Estimates, from a fitted model

Each compound, then its ML-estimated band gap energy [electron volts]
cobalt magnesium oxide (Co0.83Mg0.17O) 2.92
Mn0.04TePb0.96 0.35
Rb2NbNiSe4 1.46
TlIn3Se2S3 1.90
BaCo2(VO4)2·H2O 1.93
Pb0.98Sr0.02Te 0.34
Ni4SiN4 (space group P63mc) 1.79
gadolinium tantalum sulfide (GdTa7S19) 1.17
europium mercury tin selenide (EuHgSnSe4) 1.79
SrHo2CoO5 2.40
FeC6F8 3.65
CuIn0.3Al0.7Te2 1.65
calcium zirconium oxide (Ca6ZrO8) 5.62
zinc palladium nitride (ZnPdN2) 0.94
Cu8AsSe6 0.93
lanthanum praseodymium nitride (La0.41Pr0.59N) (space group Fm-3m) 1.20
Rb3SmAs2S8 2.25
Sb2Se2.8S0.2 1.16
K6Tl2Se3I20 1.40
titanium bismuth oxide (TiBi2O5) 3.09
Mg0.01In0.99Te0.01As0.99 0.50
sodium indium hafnium selenide (Na2In2HfSe6) (space group Cc) 2.20
Sc3TeBO9 4.49
Mg7As2H8O16 (space group P21/c) 5.53